Values estimated by a neural network for possibly hypothetical materials (not simulated directly)

ML-r2SCAN+SOC run on tetragonal KLi2VS4 (potassium lithium vanadium sulfide) [I-42m] finished: r2SCAN gap with the coupling = 1.65 eV
ML-r2SCAN run on monoclinic intermetallic BaMg3Ag2 [C2/m] finished: formation energy with spin-orbit coupling = -0.18 eV/atom
ML-r2SCAN+U run on triclinic AgMnF6 (silver manganese fluoride) [P-1] finished: elastic constant (C33) = 78 GPa
ML-HSE06 run on Tb3NbO7 [P-1] finished: refractive index = 2.06